Estimates for ideal, clean interfaces

Calculations on cubic Ir (111) on tetragonal LaOCl (001) with estimated r2SCAN+rVV10 (remark: this method failed a lab check: work of separation) yield an interfacial work of separation of 0.64 J/m². With estimated r2SCAN+rVV10, we obtain for orthorhombic RuB2 (110) on rhombohedral BiFeO3 (11-20) (remark: this method failed a lab check: work of separation) an interfacial work of separation of 2.39 J/m². Calculations on cubic LuRh2 (111) on bcc K (110) with estimated r2SCAN+rVV10 yield an interfacial work of separation of 1.31 J/m². With estimated r2SCAN+rVV10, we obtain for hexagonal WN (0001) on cubic ZrB12 (111) an interfacial work of separation of 6.77 J/m².